| crystal | symmetry | method | estimated energy band gap [eV] |
|---|---|---|---|
| MoSeO | P-6m2 | ML-r2SCAN+D4 | 0.31 |
| Ga2Zn23Mg5Sr4 | Immm | ML-DFT-r2SCAN | 0.00 |